Properties predicted by machine learning for known or invented materials

compound; symmetry; method; peak electromechanical coupling k² of the shear thickness mode [%]
SrLaFeWO6; P1; ML-r²SCAN+U and HSE06; 0
Bi1 Hf2 Pt2 Sb1; F-43m, cubic; ML-r2SCAN meta-GGA; 0
BeNi7C32O32; R3; ML-r2SCAN meta-GGA; 3
Bi1 O4 Sr2; C2, monoclinic; ML-r2SCAN meta-GGA; 0
Al2 O7 Si1 Sr2; P2_1, monoclinic; ML-r2SCAN meta-GGA; 1
Ca1 Cr1 La1 Mo1 O6; Pc, monoclinic; ML-r²SCAN+U and HSE06; 0
Sr1 Te4 Zn3; P1, triclinic; ML-r²SCAN+rVV10 and r²SCAN; 3
Ga1 O6 Sn1 W1; P4_2nm, tetragonal; ML-r²SCAN+U and HSE06; 0
Fe2 H8 Mn1; P-4n2, tetragonal; ML-r²SCAN and HSE06; 0
Mo3 O4 Se4 W1; P3m1, trigonal; ML-r²SCAN+rVV10 and r²SCAN; 0
As11 Co1 Ge2 Mg4 Si2; P2_1, monoclinic; ML-r²SCAN+rVV10 and r²SCAN; 0
La1 Nb1 O6 Sn1; C2, monoclinic; ML-r2SCAN meta-GGA; 1